Crystal & Space group & System & Method & Surface energy [J/m²] \\
\hline
Zn$_{4}$Pd$_{3}$Sr$_{2}$ & P-62m, hexagonal & (20-21)-oriented surface & ML-r2SCAN & 0.88 \\
GeBa$_{2}$Al$_{2}$O$_{7}$ & I4/mmm, tetragonal & (112)-oriented surface & ML-r2SCAN & 0.90 \\